Estimated by a model fitted to DFT

Compound, Space group, Case, Functional, Remark, Result
monoclinic HfO2, -, Nb on Hf's site next to Se on O's site, surrogate HSE06, shallow levels aren't counted, E_C − ε(+7/+5) 5.16 eV
diamond, -, substitutional Bi on the C site and P occupying one C site side by side, ML-estimated HSE06, shallow levels aren't counted, distance of the 0/-1 level below the conduction band 0.68 eV
4H-SiC, P63mc, nearest-neighbour configuration of Mg at a site normally held by Si and Pd on the Si sublattice, ML-estimated HSE06, shallow levels aren't counted, E_C − ε(+1/0) 2.92 eV
HfZrO4, Pc, "N substituting for O paired with the Zr vacancy, an ordered alloy", surrogate HSE06, shallow levels aren't counted, +1/0 level below the conduction band minimum 3.28 eV